# Neural-network predictions for known or invented materials

crystal  space group  case  method  remark  result
amorphous Si<sub>55</sub>Pd<sub>45</sub> (2.685 g/cm3)  -  -  ML-r²SCAN+rVV10  a learned potential made the glass  per-atom formation energy -0.13 eV atom⁻¹
Bi  R-3m  dilute Mn solute  ML-r²SCAN+rVV10  -  heat of solution with respect to the pure elemental solute 1.04 eV
AgIr<sub>2</sub>Mg<sub>4</sub>Ge  P-6m2, #187  -  ML-DFT-r2SCAN  -  plasma energy 4.96 eV
CoCa<sub>2</sub>C<sub>3</sub>H  P4/mbm, #127  V<sub>H</sub>  ML-r²SCAN with HSE06 band edges  further charges may be stable  charge-state transition level (+/0) referenced to the VBM 0.44 eV
Al<sub>2</sub>K<sub>3</sub>Sb<sub>3</sub>  P2<sub>1</sub>/m, #11  -  ML-r²SCAN and r²SCAN+rVV10  -  total (electronic + ionic) dielectric constant 11.4
amorphous S<sub>42</sub>Sb<sub>22</sub>Ge<sub>21</sub>Te<sub>15</sub>  -  -  ML-r²SCAN+rVV10  a learned potential made the glass  per-atom formation energy -0.13 eV atom⁻¹
ZnIrMg<sub>2</sub>(001)  Cmcm, #63  -  ML-DFT-r2SCAN  -  workfunction 3.81 eV
TcEuSrH<sub>6</sub>  F-43m, #216  -  ML-DFT-HSE06  -  estimated band-gap energy 0.97 eV